formula, theory, remark, result
GaAs0.25Sb0.75/In0.5Ga0.5As0.125P0.875 on In0.375Al0.625As(001), ML-HSE06 with spin–orbit coupling, this method failed a lab check, conduction band offset Ec(In0.5Ga0.5As0.125P0.875) − Ec(GaAs0.25Sb0.75) -0.19 eV
InAs0.125P0.5625Sb0.3125/AlSb heterojunction grown on GaSb(110), ML-HSE06 with spin–orbit coupling, this method failed a lab check, conduction band offset Ec(AlSb) − Ec(InAs0.125P0.5625Sb0.3125) 1.07 eV